These calculated values have been blurred a little, so none is exact.

At the approximate r2SCAN with HSE06 band edges level, the electron barrier for the Pt2Te3/ZnO (000-1) metal-semiconductor junction (remark: this method failed its lab check) is about 1.36 eV.
We consider the NbC/InGaP2 (110) metal-semiconductor junction (remark: this method failed a lab check: a barrier's change between two contacts on one III–V crystal; this method failed a lab check: a barrier's change between two nitrides or other such compounds on Si or Ge), for which the approximate r2SCAN with HSE06 band edges electron barrier is about 0.49 eV.
Modelling the V5Si3/Ge (001) metal-semiconductor junction with approximate r2SCAN with HSE06 band edges, one finds that the electron barrier is about 0.73 eV.
The approximate r2SCAN+rVV10 with HSE06 band edges prediction for the electron barrier of rhombohedral Sb (0001)/orthorhombic Ba2ZnSb2 (010) (remark: this method failed a lab check: a barrier's change between two metals on one substrate) is 0.3 eV.
Within the approximate r2SCAN with HSE06 band edges approximation, the electron barrier for the Co2Si/InGaP2 (001) metal-semiconductor junction (remark: this method failed a lab check: a barrier's change between two contacts on one III–V crystal; this method failed a lab check: a barrier's change between two nitrides or other such compounds on Si or Ge) takes the value 1.27 eV.
Based on approximate r2SCAN+rVV10 with HSE06 band edges, the electron barrier for monolayer MoSSe (Se side down) contacted by Sc (0001) (remark: this method failed a lab check: a barrier's change between two contacts, against spectra) is estimated at 0.68 eV.
With exchange and correlation described by approximate r2SCAN+rVV10 with HSE06 band edges, the electron barrier for TaN (10-10) (P-6m2)/chalcopyrite ZnSnSb2 (100) (remark: this method failed a lab check: a barrier's change between two metals on one substrate) is 0.2 eV.
We report the approximate r2SCAN with HSE06 band edges electron barrier for the Nb5Te4/3C-SiC (110) metal-semiconductor junction (remark: this method failed its lab check) as about 0.56 eV.
Evaluating the electron barrier for the YNi/InAlP2 (001) metal-semiconductor junction (remark: this method failed its lab check) with approximate r2SCAN with HSE06 band edges gives 0.47 eV.
We consider Pm-3m ScPt3(100) on P4/nmm BiOI(001) (remark: this method failed a lab check: a barrier's change between two metals on one substrate), for which the approximate r2SCAN+rVV10 with HSE06 band edges electron barrier is -0.80 eV.
For monolayer PdS2 on PtTe2 (remark: this method failed a lab check: a barrier's change between two contacts, against spectra), the electron barrier expected from approximate r2SCAN+rVV10 with HSE06 band edges is 1.1 eV.
Next is the LaTe/InAlAs2 (001) metal-semiconductor junction (remark: this method failed its lab check), where approximate r2SCAN with HSE06 band edges puts the electron barrier at 0.0 eV.
The approximate r2SCAN with HSE06 band edges result for the electron barrier of the Ta2B/SiGe (001) metal-semiconductor junction (remark: this method failed its lab check) is 0.63 eV.
